Approximate values from a learned model for real and hypothetical materials (not simulated directly).

| Crystal | Symmetry | Method | Resistivity times mean free path along worst axis [×10⁻¹⁶ Ω m²] |
|---|---|---|---|
| In₂CuGeTe₃Se₂ | Imm2, #44 | ML-r2SCAN | 197 |
| LaY₂Co₂Cu₄Si₅ | P1, #1 | ML-r2SCAN | 28.2 |
| Ca₈Ag₂AuN | P2/m, #10 | ML-r2SCAN | 36.9 |
| Y₃AuRu | Pmmn, #59 | ML-r2SCAN | 29.9 |
| Sc2MgBi9 | P4/mmm | ML-r2SCAN | 15.8 |
| CaRhSn₂ | P4/nmm, #129 | ML-r2SCAN | 43.7 |
| GdMgAu | P6̄2m, #189 | ML-r2SCAN | 30.4 |
| Hf₂FeB₂ | Cmmm, #65 | ML-r2SCAN | 26.1 |